Machine-learning estimates (not simulated directly).

ML-r2SCAN meta-GGA run on amorphous Hf-B-Al-O (cation ratio Hf:B:Al = 82:9:9) (remark: a learned potential made the glass) finished: static dielectric constant = 17.0
ML-r2SCAN meta-GGA run on AgPa₃Sr₂ (Fmmm), (011) surface finished: work function = 2.82 eV
ML-r2SCAN+rVV10 run on C₃H₁₂GaP (Cc) finished: shear modulus = 4.29 GPa
ML-HSE06 hybrid DFT run on Ga₂Ge₂O₈Sr (P2₁/c), Al dopant on a Ge site (remark: further charges may be stable) finished: transition level ε(0/-) measured from the VBM = 1.38 eV
ML-r2SCAN meta-GGA run on BiO₆Sr₂Ta (C2/m) finished: E_f = -2.76 eV per atom
ML-r2SCAN on a learned potential's paths run on Au₁₃Ge₃ (Pm3̄m), Au vacancy (Vac(Au)) diffusion, path: the easiest finished: diffusion barrier = 0.22 eV
ML-HSE06 + spin-orbit coupling run on Al0.6875Ga0.3125N/In0.125Al0.875N on GaN(0001) (remark: this method failed a lab check) finished: valence band step from In₀.₁₂₅Al₀.₈₇₅N to Al₀.₆₈₇₅Ga₀.₃₁₂₅N = 0.04 eV
ML-r2SCAN meta-GGA run on Cr₇Zr₆ (R3̄m), neutral Cr vacancy defect, Cr-rich limit finished: formation enthalpy = 1.56 eV